Machine-learning estimates for known or invented materials (not calculations)

Calculations on Ni4In3Sn2 (P-1) with ML-r²SCAN yield a R(550 nm) of 51 %. With ML-r²SCAN, we obtain for MgIn2 (I4/mcm) a spectral width of the indefinite-permittivity range of 0.00 eV. With ML-r2SCAN+rVV10, we obtain for Si-Ge-Ba-O glass (cation ratio Si:Ge:Ba = 51:32:17) (remark: a learned potential made the glass) a mean nearest-neighbour bond distance of 1.99 angstrom. Calculations on ScRhGa3 intermetallic (No. 62) with ML-r²SCAN yield a lowest plasmon energy ħω_pl of 15 eV. Calculations on ZnBiS2Br (No. 12) with ML-HSE06 yield a Δn of 0.44. Calculations on a hexagonal MnTe(0001)/tetragonal BaTe2(100) junction with ML-r2SCAN+rVV10 with HSE06 band edges yield a conduction band lineup (MnTe measured from BaTe2) of -0.1 eV. With ML-r²SCAN, we obtain for yttrium copper silver germanide (YCuAgGe2) (No. 119) a R(450 nm) of 46 %. With ML-r2SCAN+rVV10, we obtain for francium potassium niobium sulfide (Fr2KNbS4) (No. 121) a predicted spin-orbit-corrected direct band-gap energy of 2.6 eV.